{"formula": "MgCO3·5H2O", "sg": "P1, no. 1", "case": "(11-1) facet", "xc": "ML-r2SCAN+rVV10", "ionization potential (IP) [eV]": 6.2}
{"formula": "SnMgN2", "sg": "I4_1/amd, no. 141", "case": "(100) facet", "xc": "ML-r2SCAN+rVV10", "ionization potential (IP) [eV]": 4.6}
{"formula": "CuYS2", "sg": "Pnma, no. 62", "case": "(101) facet", "xc": "ML-r2SCAN", "ionization potential (IP) [eV]": 5.1}
{"formula": "TiAlGaO5", "sg": "Pnma, no. 62", "case": "(010) facet", "xc": "ML-r2SCAN", "ionization potential (IP) [eV]": 7.9}
{"formula": "LiSi2(PO4)3", "sg": "R-3c", "case": "(01-12) surface", "xc": "ML-r2SCAN", "ionization potential (IP) [eV]": 8.2}
{"formula": "Ge2WO5", "sg": "P2_1, no. 4", "case": "(10-2) facet", "xc": "ML-r2SCAN", "ionization potential (IP) [eV]": 6.1}
{"formula": "BaCa2N2", "sg": "C2/m", "case": "(31-1) surface", "xc": "ML-r2SCAN", "ionization potential (IP) [eV]": 2.2}
{"formula": "SnGa4GeTe4Se4", "sg": "P-1, no. 2", "case": "(10-1) facet", "xc": "ML-r2SCAN+rVV10", "ionization potential (IP) [eV]": 5.2}
{"formula": "K2TeO3", "sg": "P-3", "case": "(0001) surface", "xc": "ML-r2SCAN+rVV10", "ionization potential (IP) [eV]": 4.2}
{"formula": "KFeS2", "sg": "C2/c", "case": "(010) surface", "xc": "ML-r2SCAN", "ionization potential (IP) [eV]": 4.6}
{"formula": "SrSn2O4F2", "sg": "P2_1/m, no. 11", "case": "(001) facet", "xc": "ML-r2SCAN+rVV10", "ionization potential (IP) [eV]": 6.8}
{"formula": "BaBeGeO4", "sg": "Pna21", "case": "(100) surface", "xc": "ML-r2SCAN", "ionization potential (IP) [eV]": 5.1}
{"formula": "Na10O3Cl4", "sg": "I4/mmm, no. 139", "case": "(001) facet", "xc": "ML-r2SCAN", "ionization potential (IP) [eV]": 3.9}
{"formula": "Tl3Nb3Pa2Se14", "sg": "C2, no. 5", "case": "(10-1) facet", "xc": "ML-r2SCAN+rVV10", "ionization potential (IP) [eV]": 5.5}
{"formula": "SrLa3SbSe4", "sg": "Pca21", "case": "(100) surface", "xc": "ML-r2SCAN", "ionization potential (IP) [eV]": 4.1}
{"formula": "CdCoS2", "sg": "Pmc21", "case": "(010) surface", "xc": "ML-r2SCAN", "ionization potential (IP) [eV]": 5.6}